{"formula": "TlAg₃Sc₄(101) surface", "sg": "P4/mmm, No. 123", "xc": "ML-r²SCAN", "work function [eV]": 3.4}
{"formula": "MgCaBa₂Ge₂O₈", "sg": "P2₁, No. 4", "xc": "ML-r²SCAN", "static dielectric constant ε0": 12}
{"formula": "PtSi deposited on GaAs(110)", "xc": "ML-r²SCAN", "interface energy per unit area [J/m^2]": 0.8}
{"formula": "Ruddlesden–Popper Zr₂Ba₃O₇", "xc": "ML-HSE06", "ΔHf [eV/atom]": -3.3}
{"formula": "PdGeTe₄", "sg": "P3̄m1, No. 164", "xc": "ML-r²SCAN", "ΔHf [eV/atom]": -0.2}
{"formula": "MgZnTeS", "sg": "R3m", "case": "Li on Mg's site, in the growth that favours it most", "xc": "ML-r2SCAN with HSE06 band edges", "remark": "further charges may be stable", "formation energy with the Fermi level at midgap [eV]": -0.4}
{"formula": "In₇ScN₈", "sg": "P3m1, No. 156", "xc": "ML-HSE06", "predicted bandgap energy [eV]": 1.2}
{"formula": "P4/mbm V3B2(100) on R-3c AlF3(01-12)", "xc": "ML-r2SCAN+rVV10 with HSE06 band edges", "remark": "this method failed a lab check", "φBn [eV]": 2.7}